# Predictions of a model fitted to DFT for materials that may not exist (not calculations)

At the ML-r²SCAN level, RbLiTe in P4/nmm, #129 shows an estimated energy band gap of 2.86 eV. According to ML-HSE, Al3GeSe5 in P2/m, #10 has an estimated energy band gap of 1.34 eV. At the ML-HSE06 with spin–orbit coupling level, Al0.9375Ga0.0625As/Al0.5Ga0.5As0.9375P0.0625 on GaAs(001) (remark: this method failed a lab check) shows a barrier height for electrons going from the first layer to the second layer of 0.21 eV. According to ML-r²SCAN with HSE06 band edges, HfH2 on GaP(110) (remark: this method failed a lab check) has an n-type Schottky barrier height of 1.06 eV. At the ML-r²SCAN with HSE06 band edges level, AuIn2 on AlN(000-1) (remark: this method failed a lab check) shows an n-type Schottky barrier height of 3.39 eV. At the ML-HSE06 with spin–orbit coupling level, the Al0.625Ga0.375As0.875Sb0.125–In0.5625Ga0.4375P heterointerface on a (110) GaAs substrate (remark: this method failed a lab check) shows a barrier height for holes going from the first layer to the second layer of 0.36 eV. At the ML model of a dielectric-dependent hybrid with spin–orbit coupling level, the YAl0.25In0.75O3–AgNbO3 heterointerface on a (001) KNbO3 substrate (remark: this method failed a lab check) shows a barrier height for electrons going from the first layer to the second layer of -2.24 eV. At the ML model of a dielectric-dependent hybrid with spin–orbit coupling level, SrZr0.5Hf0.5O3/K0.5Ag0.5Ta0.75Sb0.25O3 on NaSbO3(001) (remark: this method failed a lab check) shows a barrier height for electrons going from the first layer to the second layer of -1.88 eV. At the ML-r²SCAN level, ordered Hf0.4Ti0.6Ge in C2, #5 shows an estimated energy band gap of 0.00 eV. According to ML-r²SCAN, a Sc4BiP2(001) slab in Cmcm, #63 has a DFT-r2SCAN adsorption energy of atomic hydrogen of -1.22 eV. At the ML-r²SCAN+rVV10, averaged at 300 K level, Ba3Sn2O5S2 in I4/mmm, #139 shows a ⟨m_h*⟩ of 1.31 mₑ. According to ML-r²SCAN+D3, S0.61Ge0.23As0.16 glass (remark: a learned potential made the glass) has an estimated E_g excluding tail states of 2.24 eV. According to ML-GGA-PBEsol, an YZnGe(10-12) slab in P63/mmc, #194 has an electron work function of 3.96 eV. At the ML-RPBE level, a Li4Cd2P2Se(10-10) slab in P-3m1, #164 shows a DFT (RPBE) adsorption energy for N* of 1.48 eV. At the ML-r²SCAN+rVV10 with HSE06 band edges level, monolayer HfSe2 in contact with RuAl(110) (remark: this method failed a lab check) shows an n-type Schottky barrier height of 0.29 eV. At the ML-r²SCAN level, ZnInSbTe in P3m1, #156 shows a shear modulus of 21.8 GPa. According to ML-DD-RSH-CAM, Mg9Be3P4N4 in Amm2 has an estimated energy band gap of 2.41 eV. According to ML-HSEsol, Ag2Hg3Ga2S2F6 in P-1 (remark: without LO-TO splitting) has an ω_max(Γ) of 533 cm^-1. According to ML-HSE, an Ag3SbCl8(110) slab in C222, #21 (from the bulk band edges) has an ionization potential (IP) of 7.10 eV. At the ML-r²SCAN level, UNiSn2 in Cmcm, #63 shows a plasma energy of 2.27 eV. According to ML-HSE, Rb2Ag2CaBr6 in C2/m, #12 has an estimated energy band gap of 3.79 eV. At the ML-r²SCAN level, the Va(N)⁰ defect in Ti5V2N8 in C2/m, #12 (N-rich conditions) shows a formation energy of 2.07 eV. At the ML-r²SCAN level, a CaAg/AlGaSb2(110) stack shows an interfacial energy of -0.87 J/m^2. At the ML-HSE06 with spin–orbit coupling level, Ge/Al0.0625Ga0.9375As on GaAs(001) (remark: this method failed a lab check) shows a barrier height for electrons going from the first layer to the second layer of 0.02 eV. At the ML-r²SCAN+rVV10 with HSE06 band edges level, Mg2Si(111) [Fm-3m] deposited on GeTe(100) [Fm-3m], fit 2 shows a barrier height for holes going from the film to the substrate of -0.23 eV. At the ML-HSE06 with spin–orbit coupling level, the In0.625Al0.0625Ga0.3125As–In0.6875Ga0.3125P heterointerface on a (110) InP substrate (remark: this method failed a lab check) shows a barrier height for holes going from the first layer to the second layer of 0.36 eV. At the ML-r²SCAN with HSE06 band edges level, the Pr(i) defect in perovskite PrScO3 (remark: further charges may be stable; 4f levels left out) shows a (0/−1) acceptor level above the valence band of 5.16 eV. According to ML-HSE, NpHI2 in Cmmm, #65 has an estimated energy band gap of 2.82 eV. According to ML-r²SCAN, ordered K1.5Li1.5IO in P-31c, #163 has an estimated energy band gap of 3.58 eV. According to ML-r²SCAN, a Sc4Ag3Al3(112) slab in P4/mmm, #123 has an electron work function of 3.73 eV. According to ML-r²SCAN, a W3Sb electrode on amorphous HfO2 (remark: a learned potential made the glass) has an unrelaxed W_ad of 0.48 J/m^2. At the ML-r²SCAN level, Bi16Se3 in R-3m shows an orientation-averaged linear expansion coefficient α(300 K) of 14.7 ×10⁻⁶ K⁻¹.